Neural-network predictions for materials that may not exist:

ML-r2SCAN run on trigonal SrZn2GeSe4 (P3121) finished: mean atomic volume = 25.5 Å^3/atom
ML-r2SCAN run on rhombohedral Ag24Ge7NO32 (R3) finished: mean atomic volume = 13.5 Å^3/atom
ML-r2SCAN run on Hf6MnTe2 (P-62m) finished: mean atomic volume = 20.7 Å^3/atom
ML-r²SCAN+rVV10 run on monoclinic potassium titanium telluride K4TiTe4 (C2/c) finished: mean atomic volume = 39.9 Å^3/atom
ML-r2SCAN run on orthorhombic TiNi2Hg intermetallic (Pmma) finished: mean atomic volume = 14.6 Å^3/atom
ML-r²SCAN+rVV10 run on monoclinic Dy2SiS5 (P21/c) finished: mean atomic volume = 20.6 Å^3/atom
ML-r2SCAN run on orthorhombic technetium carbide Tc3C2 (Amm2) finished: mean atomic volume = 10.7 Å^3/atom
ML-r2SCAN run on orthorhombic sodium thallium chloride Na2TlCl3 (Pmc21) finished: mean atomic volume = 25.7 Å^3/atom